{"formula": "orthorhombic Mn₂In₃Au", "sg": "Ccce, #68", "xc": "ML-r2SCAN", "maximum sphere-projected spin moment [μ_B]": 3.84}
{"formula": "orthorhombic Al₄Zn₇Au", "sg": "Pmmn, #59", "xc": "ML-r2SCAN", "volume-specific absorption cross-section σ_abs/V of a small sphere in H₂O (400–700 nm) [μm²/μm³]": 6.76}
{"formula": "tetragonal CsYCu₂O₄", "sg": "P4/mmm, #123", "xc": "ML-r2SCAN", "hole effective mass in the ab plane [m_0]": 0.41}
{"formula": "orthorhombic Ti₄Mo₃Rh", "sg": "Pmmm, #47", "xc": "ML-r2SCAN", "lowest plasmon energy [eV]": 10.6}